# Output of a DFT surrogate for possibly hypothetical materials (not simulated directly)

At the ML-r²SCAN+U and HSE06 level, HfSbO₄ (C2/m) shows a static dielectric constant ε_0 of 25.9.